Estimated by a model fitted to DFT

| formula | theory | work of separation [J/m2] |
|---|---|---|
| MoSi₂(110) (I4/mmm)/ScPt₃(110) (Pm-3m) stack | ML-estimated r²SCAN+rVV10 | 4.63 |